At the ML-r2SCAN+rVV10 level, the (0001) HfSe$_{2}$ surface (R$\bar{3}$m, no. 166) (from the bulk band edges) shows a valence band maximum below the vacuum level of 5.87 eV.
At the ML-r2SCAN+rVV10 level, monolayer BiOCl on Pd(111) shows an unrelaxed work of adhesion of 0.61 J/m².
According to ML-DFT-r2SCAN, a-Al$_{2}$O$_{3}$ covered by TaSi$_{3}$, with 4.5 O/nm² at the interface (remark: a learned potential made the glass) has an unrelaxed W$_{sep}$ of 2.24 J/m².
According to ML-DFT-r2SCAN, SnZrGe$_{2}$O$_{8}$ (I$\bar{4}$m2, no. 119) has an electron band mass of 0.37 m₀.
At the ML-DFT-r2SCAN level, MgPd$_{4}$Au$_{4}$ (I4/mmm, no. 139) shows a B$_{0}$ of 157 GPa.
According to ML-r2SCAN+rVV10, V(110) on PtSi(210) (MnP structure) (remark: this method failed a lab check) has a reversible work per unit area to separate the interface into two free surfaces of 4.02 J/m².
At the ML-r2SCAN+rVV10 level, the rutile-type ZnF$_{2}$(110)/CuZn(110) interface (remark: this method failed a lab check) shows a reversible work per unit area to separate the interface into two free surfaces of 0.64 J/m².
At the ML-r2SCAN+rVV10 level, Bi$_{4}$As$_{3}$Te (Pm, no. 6) shows a plasma energy ħω_p of 4.66 eV.
According to ML-DD-RSH-CAM, Al substituting for Mg in Mg$_{2}$SiO$_{4}$ (Imma, no. 74) (remark: further charges may be stable) has a (+1/0) CTL above the VBM of 8.44 eV.
According to ML-DFT-r2SCAN, the (10$\bar{1}$2) Ta$_{3}$AlC$_{2}$ MAX phase surface has an E$_{vac}$ − E$_{F}$ of 3.85 eV.
At the ML-DFT-r2SCAN level, the (100) surface of ZrNi2Pt (Cmcm) shows an E$_{vac}$ − E$_{F}$ of 4.56 eV.
According to ML-r2SCAN+rVV10, R-3c AlF3(11-20) on I-42m V3S(101) (remark: this method failed a lab check) has a work per unit area to separate the interface into two free surfaces of 1.26 J/m².